Estimates, from a fitted model

For each compound: ML-estimated band gap energy [eV]; ML-estimated formation enthalpy [eV/atom]; ML-estimated volume per atom [Å³ per atom]
AgGaS$_4$Zn$_2$ | 2.81 -0.83 20.5
Ga0.96Al0.04GeTe | 1.09 -0.38 27.2
As0.2Ge0.8PPt | 0.75 -0.56 16.69
K2Bi2Ti3O10 | 3.24 -2.53 13.22
Ga$_{0.9}$Hg$_{0.22}$Sb$_{0.78}$Te$_{0.1}$ | 0.51 -0.20 28.2
Cs2SnBr4.2Cl1.8 (Fm-3m) | 3.27 -1.57 34.5
Pb$_{0.89}$Sr$_{0.11}$Se | 0.46 -0.65 29.0
Zn$_{1.1}$Cu$_{1.85}$SnTe$_{0.82}$S$_{3.28}$ | 1.34 -0.52 21.5
NaSnPS4 | 2.52 -0.66 24.0
KLa$_6$CI$_{12}$ | 0.81 -1.63 39.8
Ca0.75Mg0.25Ti2P2O10 | 3.27 -3.02 11.93
Na$_2$HfTeO$_6$ | 3.63 -2.33 11.85
Lu$_3$In$_{0.8}$Ga$_{0.2}$S$_6$ | 2.66 -1.89 23.0
Li$_2$CuI$_4$ | 2.48 -0.95 32.2
Ba0.92Fe0.08Cu2SiSe4 | 2.16 -0.89 24.1
K$_2$MoO$_3$ | 1.64 -1.98 17.28